Estimated by a model fitted to DFT

With ML-predicted HSE06 hybrid DFT, we obtain for Ag on C's site next to Cl on C's site in 4H-SiC [P63mc] a binding energy (positive if they attract) (Ag_C(-2) + Cl_C(+1) → Ag_C–Cl_C(-1)) of 2.5 eV.
With ML-estimated HSE06 hybrid DFT, we obtain for a vacancy–lithium defect pair (Va_O–Li_i) in monoclinic hafnium oxide [No. 14] a binding energy (positive if they attract) (Fermi level at the host's own trapped hole's level) of -0.17 eV.